Actually the ML-estimated longitudinal sound velocity of NaTm(MoO4)2 is 4.4 km·s⁻¹.